Predictions of a model fitted to DFT for known or invented materials:

When Y6CuSe5 (C2/m) is calculated with ML-r2SCAN+rVV10, the interband imaginary permittivity ε″ at 0.75 eV is 31.5.